| compound | symmetry | theory | elastic constant (C44) [GPa] |
|---|---|---|---|
| Zr2Rh3Pt4 | C2/m | ML-r2SCAN | 120 |
| tetragonal Y5AuAg4 | P4/mmm | ML-r2SCAN | 33 |
| triclinic Cs3Mo2O8 | P1 | ML-r²SCAN+U | 10 |
| tetragonal Ru2SnCBi | P4/mmm | ML-r2SCAN | 28 |